Machine-learning estimates for known or invented materials.

Within ML-r2SCAN+rVV10, LiGa(111) [Fd-3m] grown on nickel(111) [Fm-3m] (remark: this method failed a lab check) is found to have an ideal work of separation (W_sep) of 2.3 J/m2.